Estimated by a model fitted to DFT

* cubic Nb<sub>3</sub>Sn(110) on face-centered cubic Pd(110): surrogate r2SCAN+rVV10 work of separation W<sub>sep</sub> 5.33 J/m^2
* MgCO<sub>3</sub>(10−14) with an Au(001) overlayer: surrogate r2SCAN+rVV10 (remark: this method failed a lab check: a work of adhesion's change between two substrates) work of separation W<sub>sep</sub> 0.45 J/m^2
* Cmc21 K2S3(100) on Fddd Ag2SeO4(011): surrogate r2SCAN+rVV10 work of separation W<sub>sep</sub> 0.83 J/m^2
* I4/mmm Bi2O2Se(103) on P4/nmm TmOI(001): surrogate r2SCAN+rVV10 work of separation W<sub>sep</sub> 0.32 J/m^2
* P63/mmc GaS(0001) on P63/m Ba4Ta2O9(0001): surrogate r2SCAN+rVV10 work of separation W<sub>sep</sub> 0.24 J/m^2
* tetragonal Nb<sub>4</sub>N<sub>5</sub>(001) on tetragonal CoPt(001): surrogate r2SCAN+rVV10 work of separation W<sub>sep</sub> 2.73 J/m^2
* R-3m RbLuS2(10-14) on R3m BaTiO3(11-20): surrogate r2SCAN+rVV10 work of separation W<sub>sep</sub> 0.98 J/m^2
* W-terminated WC(0001) with a Cu(001) overlayer: surrogate r2SCAN+rVV10 (remark: this method has passed no lab check, and failed one on pairs that react) work of separation W<sub>sep</sub> 4.48 J/m^2
* orthorhombic IrGe(101) on tetragonal Sn(100): surrogate r2SCAN+rVV10 work of separation W<sub>sep</sub> 1.9 J/m^2
* cubic CoAl(100) on cubic CoAl<sub>2</sub>O<sub>4</sub>(110): surrogate r2SCAN+rVV10 (remark: this method failed a lab check: work of separation) work of separation W<sub>sep</sub> 2.42 J/m^2
* fcc Cu(100) on cubic Cu<sub>3</sub>NbSe<sub>4</sub>(100): surrogate r2SCAN+rVV10 (remark: this method failed a lab check: work of separation) work of separation W<sub>sep</sub> 1.11 J/m^2
* cubic TiN(100) on monoclinic BaBiO<sub>3</sub>(111): surrogate r2SCAN+rVV10 (remark: this method failed a lab check: work of separation) work of separation W<sub>sep</sub> 2.8 J/m^2
* cubic PbF<sub>2</sub>(111) on cubic ZnSe(111)B: surrogate r2SCAN+rVV10 work of separation W<sub>sep</sub> 0.54 J/m^2
* cubic Ir(111) on hexagonal Be(10-11): surrogate r2SCAN+rVV10 work of separation W<sub>sep</sub> 5.27 J/m^2
* trigonal CaMg<sub>2</sub>N<sub>2</sub>(10-11) on tetragonal GeO<sub>2</sub>(110): surrogate r2SCAN+rVV10 work of separation W<sub>sep</sub> 1.01 J/m^2
* cubic PtSn<sub>2</sub>(111) on cubic Pd<sub>13</sub>Te<sub>3</sub>(111): surrogate r2SCAN+rVV10 work of separation W<sub>sep</sub> 2.64 J/m^2
* hexagonal Be(0001) on hexagonal TiB<sub>2</sub>(10-12): surrogate r2SCAN+rVV10 work of separation W<sub>sep</sub> 3.03 J/m^2
* tetragonal MnF<sub>2</sub>(100) on hexagonal MoSe<sub>2</sub>(0001): surrogate r2SCAN+rVV10 work of separation W<sub>sep</sub> 0.28 J/m^2
* Fd-3m NdMg2(111) on Fd-3m ZrW2(110): surrogate r2SCAN+rVV10 work of separation W<sub>sep</sub> 3.22 J/m^2
* rhombohedral Ba<sub>3</sub>Nb<sub>2</sub>O<sub>8</sub>(01-12) on orthorhombic Mg<sub>2</sub>SiO<sub>4</sub>(100): surrogate r2SCAN+rVV10 work of separation W<sub>sep</sub> 1.05 J/m^2
* P63/mmc Ru(0001) on Fm-3m Co2MnAl(111): surrogate r2SCAN+rVV10 work of separation W<sub>sep</sub> 4.98 J/m^2
* orthorhombic Sr<sub>3</sub>GeO(100) on cubic SrCl<sub>2</sub>(110): surrogate r2SCAN+rVV10 work of separation W<sub>sep</sub> 0.71 J/m^2
* γ-Ni(111) on α-BaCu<sub>2</sub>Se<sub>2</sub>(101): surrogate r2SCAN+rVV10 (remark: this method failed a lab check: work of separation) work of separation W<sub>sep</sub> 1.99 J/m^2
* tetragonal MgH<sub>2</sub>(101) on cubic GaN(110): surrogate r2SCAN+rVV10 work of separation W<sub>sep</sub> 2.05 J/m^2
* rhombohedral Y<sub>2</sub>C(10-14) on monoclinic TiO(201): surrogate r2SCAN+rVV10 work of separation W<sub>sep</sub> 2.05 J/m^2
* bcc Cs(110) on orthorhombic RuSb<sub>2</sub>(110): surrogate r2SCAN+rVV10 (remark: this method failed a lab check: work of separation) work of separation W<sub>sep</sub> 1.09 J/m^2
* trigonal HfS<sub>2</sub>(0001) on cubic ThO<sub>2</sub>(111): surrogate r2SCAN+rVV10 work of separation W<sub>sep</sub> 0.44 J/m^2
* monoclinic HfS<sub>3</sub>(001) on orthorhombic Ge<sub>2</sub>ON<sub>2</sub>(100): surrogate r2SCAN+rVV10 work of separation W<sub>sep</sub> 0.38 J/m^2
* A15 W(111) on tetragonal Nb<sub>4</sub>N<sub>5</sub>(100): surrogate r2SCAN+rVV10 work of separation W<sub>sep</sub> 4.39 J/m^2
* tetragonal Sn(110) on post-perovskite CaPtO<sub>3</sub>(010): surrogate r2SCAN+rVV10 (remark: this method failed a lab check: work of separation) work of separation W<sub>sep</sub> 2.86 J/m^2
* HfGeO<sub>4</sub>(112) with a Be(0001) overlayer: surrogate r2SCAN+rVV10 (remark: this method failed a lab check: a work of adhesion's change between two substrates) work of separation W<sub>sep</sub> 1.77 J/m^2
* Pm-3n Nb3Pt(110) on P3121 GeO2(01-11): surrogate r2SCAN+rVV10 (remark: this method failed a lab check: work of separation) work of separation W<sub>sep</sub> 3.84 J/m^2